These calculated values have been blurred a little, so none is exact

Q: What does approximate HSE06 give for the F-on-O substitution directly beside H at an interstitial site in monoclinic HfO2?
A: The binding energy (positive if they attract) (F_O(+1) + H_i(-1) → F_O–H_i(0)) is 0.87 eV.

Task: estimate the approximate HSE06 result for a single Al atom replacing Hf directly beside the C_O substitutional defect in HfZrO4 in Pc (an ordered alloy).
Answer: transition level below conduction band (+3/0) 2.81 eV

Task: estimate the approximate HSE06 result for the 1NN complex of B occupying one Ga site with interstitial H in zinc-blende GaAs.
Answer: depth of the 0/-1 level below the CBM 0.79 eV

Task: estimate the approximate HSE06 result for yttrium replacing a zirconium atom beside strontium in place of one zirconium atom in monoclinic ZrO2 in P21/c (remark: the host may rearrange around Sr_Zr–Y_Zr(-1)).
Answer: -1/-3 level below the conduction band minimum 4.14 eV

Task: estimate the approximate HSE06 result for interstitially diffusing Cu carrying total charge +2 in α-Al2O3 (unpaired electrons: 1).
Answer: long-range migration barrier (in all three dimensions) 2.12 eV

Q: What does approximate HSE06 give for the F_i-H_i pair in α-quartz SiO2 in P3221?
A: The E_C − ε(0/-2) is 1.31 eV.

Q: What does approximate HSE06 give for a vacancy on the Al site paired with a V_N vacancy in wurtzite AlN?
A: The location of ε(+1/0) above the valence band edge is 2.07 eV.

Q: What does approximate HSE06 give for N on C's site next to interstitial N in 4H-SiC (remark: N_i can rearrange into a lower defect)?
A: The association energy for N_C(+1) + N_i(+1) → N_C–N_i(+2) is -0.31 eV.

Q: What does approximate HSE06 give for a missing Ga atom next to an extra, interstitial F atom in wurtzite GaN (remark: v_Ga–F_i can rearrange into a lower defect; F_i can rearrange into a lower defect)?
A: The binding energy (Fermi level at the valence band's top) is 2.7 eV.

Q: What does approximate HSE06 give for Li on Ga's site next to Sn on Ga's site in β-Ga2O3?
A: The binding energy (attraction positive) for Li_Ga(+1) + Sn_Ga(+1) → Li_Ga–Sn_Ga(+2) is -0.22 eV.

Task: estimate the approximate HSE06 result for Ga on Ge's site next to Ga on Ge's site in argutite (GeO2).
Answer: Fermi-level-dependent binding energy at the valence band's top 0.27 eV